amorphous TaSbTeSe (atomic ratio Ta:Sb:Te:Se = 25:8:57:10) by ML-r²SCAN+rVV10 (remark: a learned potential made the glass) -> formation energy -0.28 eV/atom
Fd-3m LaNi2(110) on Pa-3 FeS2(100) by ML-r²SCAN+rVV10 (remark: this method failed a lab check) -> work of separation 2.40 J/m²
In0.3125Ga0.6875As0.8125Sb0.1875/In0.6875Ga0.3125As0.3125P0.6875 interface on In0.875Al0.125As(001) by ML-HSE06 with spin–orbit coupling (remark: this method failed a lab check) -> electron barrier from the first layer into the second 0.20 eV
Ag6Ni5 in Immm by ML-r²SCAN -> plasma frequency 4.83 eV
YBiS3 in C2/c, (001) surface, from the bulk band edges by ML-r²SCAN -> ionization potential 5.78 eV
SrAl47Si16 in I4/mmm by ML-r²SCAN, quasi-harmonic to first order -> mean linear thermal expansion at 300 K by r2SCAN 16.9 10⁻⁶/K
I-42d ZnSnAs2(100) with a P6_3/mmc Mg(0001) overlayer by ML-r²SCAN+rVV10 with HSE06 band edges (remark: this method failed a lab check) -> electron barrier 0.16 eV
Y2O2Te in P6_3/mmc by ML-r²SCAN -> mean electron mass 0.62 electron masses
YTaNi2Sn2 in Pmn2_1 by ML-r²SCAN -> mean electron mass 0.73 electron masses
YZrScZnSnO7 in R3 by ML-r²SCAN -> estimated band gap 2.96 eV
Sr3PbV4O14 in P-1 by ML-r²SCAN -> mean electron mass 9.4 electron masses
Zn7HgTe4S4 in Pna2_1, evaluated at temperature T = 300 K by ML-r²SCAN+rVV10 -> isotopically pure lattice thermal conductivity 3.3 W/(m K)
Sr3MgTcO6 in R-3c, (01-18) facet, from the bulk band edges by ML-HSE -> ionization potential 3.78 eV
VTa2C2 in R-3m by ML-GGA-PBEsol -> resistivity at 300 K 14.4 μΩ cm
Zr6Si in Pbcm, Va_Si⁰ center, in the silicon-rich limit by ML-r²SCAN -> defect formation energy 3.56 eV
MgCrO4 in C2/m, O_i center, growth conditions giving the lowest defect formation energy by ML-r²SCAN with HSE06 band edges (remark: further charges may be stable) -> formation energy with Fermi level in mid gap 2.61 eV
La4NbSi2Ge4Rh in P-3m1 by ML-HSE -> estimated band gap 0.00 eV
K3SeAt in Pm-3m by ML-r²SCAN+rVV10 -> mean electron mass 0.28 electron masses
K8TeWO10 in Pna2_1 by ML-GW (G0W0 from HSE06) -> estimated band gap 5.44 eV
LaBO3 in Pm-3m, interstitial La (La_i) diffusion, ion charge: 3, path: the easiest by ML-r²SCAN on a learned potential's paths -> migration barrier 1.34 eV
Ca2MgAs2 in Cmc21, Ho on Ca's site by ML-r²SCAN+rVV10 with HSE06 band edges (remark: further charges may be stable; 4f levels left out) -> transition level above valence band (+1/0) 1.88 eV
In3GaO6 in R-3, (21-34) surface by an ML model of the study of adsorption in HSE06+D4 (starting from r²SCAN's structures) -> adsorption energy of F by HSE06+D4 0.73 eV
Pm-3m MgAu(110)/I4/mmm Bi2O2Se(103) stack, coincidence cell 2 by ML-r²SCAN+rVV10 (remark: this method failed a lab check) -> work of separation 1.23 J/m²
Sr2BN2Br in P21/m, (001) surface, from the bulk band edges by ML-HSE -> ionization potential 5.05 eV